TiNbRu2 [P4/mmm] by ML-r2SCAN -> resistivity at 300 K 27.5 μΩ cm
ML InSe in contact with Fe(110) by ML-r2SCAN+rVV10 with HSE06 band edges (remark: this method failed a lab check) -> electron barrier 0.65 eV